These calculated values have been blurred a little, so none is exact.

The approximate r²SCAN+rVV10 with HSE06 band edges value of the conduction offset (film less substrate) for cubic CdS(110) grown on cubic GaAs(110) is -1.03 eV.
Within approximate r²SCAN+rVV10 with HSE06 band edges, the conduction offset (film less substrate) for monoclinic Ba2ZnO3(001) grown on cubic SrTiO3(100) comes to 0.12 eV.
At the approximate r²SCAN+rVV10 with HSE06 band edges level, the conduction offset (film less substrate) for monoclinic Cu2SiSe3(010) grown on tetragonal Cu2HgGeS4(110) is about 0.8 eV.
With approximate r²SCAN+rVV10 with HSE06 band edges, the conduction offset (film less substrate) for orthorhombic CdP2(100) grown on cubic GaP(110) is about -0.30 eV.
For tetragonal Rb2HgO2(001) grown on tetragonal CuPN2(101), the conduction offset (film less substrate) at the approximate r²SCAN+rVV10 with HSE06 band edges level of theory is about 0.00 eV.
For the conduction offset (film less substrate) for tetragonal CuBS2(101) grown on HfO2(100) [Pca21], the approximate r²SCAN+rVV10 with HSE06 band edges value is 0.35 eV.
For tetragonal InGaSb2(100) [zincblende (110)] grown on tetragonal HgCdTe2(001) [zincblende (100)], approximate r²SCAN+rVV10 with HSE06 band edges gives the conduction offset (film less substrate) as -0.08 eV.
